Surrogate-model predictions

monoclinic HfO2, Mo occupying one Hf site immediately neighbouring Zr on the Hf sublattice | ML-predicted HSE06 | binding energy (positive if they attract) (between neutral defects) -0.01 eV
4H-SiC [P63mc], one B atom in place of a host C atom with a single Au atom replacing Si as its nearest neighbour | ML-predicted HSE06 | stabilization energy of the pair in Au_Si(-2) + B_C(-1) → Au_Si–B_C(-3) -0.59 eV